Machine-learning estimates, not calculations

estimated HSE06 predicts that O_i–Al_Hf in monoclinic HfO2 (P21/c, #14) (remark: shallow levels aren't counted) has a (0/-) charge transition level above the VBM of 1.48 eV.
estimated HSE06 predicts that Cu_i–V_Ge in zinc-blende Si0.5Ge0.5 (ordered mixed crystal) (remark: shallow levels aren't counted) has a (+/0) charge transition level above the VBM of 0.07 eV.
ML-estimated r²SCAN gives Sc interstitial migration in Y2O3 (Ia-3, #206) (bixbyite, +3 charge state) a migration barrier of 1.74 eV.
ML-predicted HSE06 gives Mn_i–F_N in GaN an association energy (isolated defects minus complex) for EF at the CBM of 1 eV.
ML-predicted HSE06 gives Cu_i–F_C in 4H-SiC an association energy (isolated defects minus complex) for F_C^+ + Cu_i^0 → (F_C-Cu_i)^+ of 1.68 eV.
ML-predicted HSE06 predicts that Mg_Si–Ba_Si in beta-Si3N4 has an association energy (isolated defects minus complex) for Ba_Si^- + Mg_Si^2- → (Ba_Si-Mg_Si)^3- of -0.24 eV.
ML-estimated HSE06 predicts that N_O–Mg_Sn in tetragonal rutile SnO2 (remark: shallow levels aren't counted) has a (4+/3+) charge transition level above the VBM of 0.62 eV.
ML-estimated HSE06 gives V_Si–La_Si in Si2N2O (Cmc21, #36) (remark: shallow levels aren't counted) a (-/2-) charge transition level above the VBM of 3.3 eV.
ML-r²SCAN gives Fe migration by the interstitial mechanism in GeO2 (P42/mnm) (rutile, charge 0) a migration barrier of 0.38 eV.
ML-HSE06 gives W on Zr's site next to interstitial H in monoclinic ZrO2 (P21/c) (remark: shallow levels aren't counted) a (3+/2+) charge transition level above the VBM of 2.82 eV.
ML-HSE06 predicts that S_O–Be_Si in α-quartz SiO2 (P3221, #154) (remark: shallow levels aren't counted) has a (3+/2+) charge transition level above the VBM of 0.65 eV.
ML-predicted HSE06 gives Ba on Ti's site next to Na on Ti's site in anatase TiO2 (I41/amd) (remark: shallow levels aren't counted) a (0/-) charge transition level above the VBM of 1.14 eV.
ML-predicted HSE06 gives F on O's site next to Sn on Al's site in alpha-Al2O3 (R-3c) (remark: shallow levels aren't counted) a (0/2-) charge transition level above the VBM of 7.22 eV.
estimated HSE06 predicts that Mn on In's site next to interstitial Cr in CuAu-I ordered InGaAs2 (P-4m2) (an ordered alloy) (remark: shallow levels aren't counted) has a (+/0) charge transition level above the VBM of 0.18 eV.
surrogate HSE06 predicts that Si_Ca–Mo_Ca in CaF2 (Fm-3m, #225) has an association energy (isolated defects minus complex) for Mo_Ca^- + Si_Ca^- → (Mo_Ca-Si_Ca)^2- of 1.56 eV.
ML-predicted HSE06 predicts that Se on Si's site next to interstitial H in diamond cubic Si (Fd-3m) (remark: shallow levels aren't counted) has a (+/0) charge transition level below the CBM of 0.1 eV.
surrogate HSE06 predicts that C_i–C_Al in AlN has an association energy (isolated defects minus complex) for C_Al^- + C_i^2- → (C_Al-C_i)^3- of 3.19 eV.
ML-estimated HSE06 predicts that Y_Mo–Ba_Mo in 2H-MoS2 (remark: shallow levels aren't counted) has a (-/2-) charge transition level above the VBM of 0.91 eV.
surrogate HSE06 gives O_i–Se_O in bixbyite In2O3 (remark: shallow levels aren't counted) a (5+/2+) charge transition level above the VBM of 0.74 eV.
ML-HSE06 predicts that Re interstitial migration in ZrSiO4 (I41/amd, #141) (zircon-type, +3 charge state) has a migration barrier of 1.11 eV.
ML-HSE06 predicts that N_i–Hf_Ga in monoclinic Ga2O3 has an association energy (isolated defects minus complex) for neutral pair from neutral constituents of 2.31 eV.
ML-estimated HSE06 predicts that W_Hf–Mg_Zr in ordered Hf0.5Zr0.5O2 (Pc, #7) (ordered mixed crystal) (remark: shallow levels aren't counted) has a (0/-) charge transition level above the VBM of 3.44 eV.
ML-estimated HSE06 gives vacancy-mediated La diffusion on the Ga sublattice in GaP (-3 charge state) a migration barrier of 2.54 eV.
ML-predicted HSE06 gives Li_i–Ba_Ga in GaAs an association energy (isolated defects minus complex) for Ba_Ga^0 + Li_i^+ → (Ba_Ga-Li_i)^+ of 0.32 eV.